Surrogate-model predictions

TaC(100)/InGaSb2(100) [zincblende (110)]; ML-predicted r2SCAN+rVV10 (remark: this method failed a lab check: work of separation); work of separation: 0.8 J/m²
Ti2O3(0001)/CaCO3(0001); ML-predicted r2SCAN+rVV10 (remark: this method failed a lab check: work of separation); work of separation: 1.3 J/m²
GeAsSe(001)/ferroelectric orthorhombic HfO2(100); ML-predicted r2SCAN+rVV10; work of separation: 0.47 J/m²
TiSe2(0001)/GdGaO3(110); ML-predicted r2SCAN+rVV10 (remark: this method failed a lab check: work of separation); work of separation: 0.57 J/m²
Hf3AlN(001)/ZnIn2Se4(100); ML-predicted r2SCAN+rVV10 (remark: this method failed a lab check: work of separation); work of separation: 2.07 J/m²
Pnma Ni2Si(100) on Pnma NiGe(001); ML-predicted r2SCAN+rVV10; work of separation: 3.11 J/m²
Cu2SnTe3(101)/Cu2CdGeS4(010); ML-predicted r2SCAN+rVV10 (remark: this method failed a lab check: work of separation); work of separation: 0.58 J/m²
V(110) on V2O5(001) (shcherbinaite structure); ML-predicted r2SCAN+rVV10 (remark: this method failed a lab check: a work of adhesion's change between two substrates); work of separation: 3.83 J/m²
Ag(110)/HfTe2(0001); ML-predicted r2SCAN+rVV10; work of separation: 0.85 J/m²
Y3Ge4(001)/TaC(100); ML-predicted r2SCAN+rVV10; work of separation: 1.55 J/m²
P-4m2 InGaP2(112) [zincblende (110)] on Fm-3m NaBr(110); ML-predicted r2SCAN+rVV10; work of separation: 0.64 J/m²
YScO3(110)/Tm2O2S(0001); ML-predicted r2SCAN+rVV10; work of separation: 1.59 J/m²